A fitted model's guesses for real and hypothetical materials (not first-principles results)

[ML-DFT (r2SCAN)] CaZn3(CO3)4 [R-3]: vibrational contribution to the free energy at 298 K = 80 meV/atom